crystal  functional  remark  work of separation [J/m²]
Pnma InSbS3(001) on R-3m PtTe(0001)  ML-r2SCAN+rVV10  this method failed a lab check  0.30
Im-3m Li(100) on Fm-3m CoSi2(110)  ML-r2SCAN+rVV10  this method failed a lab check  2.32
bcc Li(110) deposited on cubic CaTe(100)  ML-r2SCAN+rVV10  this method failed a lab check  0.55
L10 NbIr(101) deposited on zinc-blende BeTe(100)  ML-r2SCAN+rVV10  this method failed a lab check  2.12